* aluminum (001)/nickel disilicide (110): ML-r2SCAN+rVV10 (remark: this method failed a lab check) work of separation W_sep 2.09 J m⁻²